Surrogate-model predictions

| compound | method | remark | result |
|---|---|---|---|
| Fm-3m Ag(110) on Pn-3m Cu2O(111) | surrogate r2SCAN+rVV10 | this method failed a lab check: work of separation | work of separation (WoS) 1.66 J/m² |
| Pnma NiSi(011) on P6/mmm LaCu2(10-11) | surrogate r2SCAN+rVV10 | - | work of separation (WoS) 3.07 J/m² |
| Fm-3m MgSe(100) on R-3m CdCN2(01-12) | surrogate r2SCAN+rVV10 | - | work of separation (WoS) 0.47 J/m² |
| Pm-3m TbHg(110) on F-43m GaP(110) | surrogate r2SCAN+rVV10 | this method failed a lab check: work of separation | work of separation (WoS) 2 J/m² |
| CoSn(20-21) deposited on NiSb(10-10) | surrogate r2SCAN+rVV10 | - | work of separation (WoS) 1.64 J/m² |
| AlInP2(112) [zincblende (110)] deposited on MoO3(100) | surrogate r2SCAN+rVV10 | - | work of separation (WoS) 0.56 J/m² |
| R-3m Ba2NF(01-12) on Pnma Ca3SiO(110) | surrogate r2SCAN+rVV10 | - | work of separation (WoS) 1.13 J/m² |
| CoGa(110) deposited on SrNb4O6(001) | surrogate r2SCAN+rVV10 | - | work of separation (WoS) 1.49 J/m² |
| Pt(111) deposited on TbZn(110) | surrogate r2SCAN+rVV10 | - | work of separation (WoS) 4.53 J/m² |
| YAg(111) deposited on ThRh3(111) | surrogate r2SCAN+rVV10 | - | work of separation (WoS) 2.9 J/m² |
| Be2C(111) deposited on hexagonal MoTe2(0001) | surrogate r2SCAN+rVV10 | - | work of separation (WoS) 0.37 J/m² |
| Fd-3m Ti2C(100) on Pa-3 ZnSe2(100) | surrogate r2SCAN+rVV10 | this method failed a lab check: work of separation | work of separation (WoS) 2.94 J/m² |
| LiGa(111) deposited on V(110) | surrogate r2SCAN+rVV10 | - | work of separation (WoS) 2.62 J/m² |
| Sr(111) on top of W5Si3(101) (W5Si3 type) | surrogate r2SCAN+rVV10 | this method has passed no lab check, and failed one on pairs that react | interfacial cleavage energy 2.28 J/m² |
| LaSb(100) deposited on Ag2SiS3(001) | surrogate r2SCAN+rVV10 | this method failed a lab check: work of separation | work of separation (WoS) 1.09 J/m² |
| Sr4P2O(001) deposited on Si(100) | surrogate r2SCAN+rVV10 | - | work of separation (WoS) 1.42 J/m² |